Rough figures, taken from calculations and perturbed at random.

The entry for the Al0.5Ga0.5As/GaAs(001) heterostructure with an interfacial As atom replaced by Se (1.56·10¹⁴ at./cm²) records the approximate DFT-r2SCAN E(solute at interface) − E(solute in bulk Al0.5Ga0.5As) as about 0.03 eV.
Approximate r2SCAN+rVV10 with HSE06 band edges conduction-band edge of BiI3 above that of PtSeTe for BiI3 on PtSeTe: -0.81 eV.
The approximate DFT-HSE06 pair binding energy (energy released on pairing) for neutral defects for the vacancy-H pair (Va_Ga–H_i) in gallium(III) antimonide-I is 1.36 eV.
Evaluating the segregation energy per point defect for Cu Σ3(110) twist GB with a V_Cu vacancy (loose site) with approximate DFT-r2SCAN gives about -0.47 eV.
Result for the Ag/Nb interface, approximate DFT-r2SCAN level, ideal work of separation: about 1.9 J/m².
For the Rh Σ3(112) GB with interstitial O at site 2, we find the approximate r2SCAN (Ansatz, on a learned potential's structure, mesh ang: 32) segregation energy per point defect to be about -0.72 eV.
The approximate DFT-r2SCAN value of the ΔE_seg (bulk Si → interface) for bismuth occupying Ge or Si lattice sites at the interface of germanium on (001)-oriented silicon (0.84·10¹⁴ at./cm²) is about 0.01 eV.
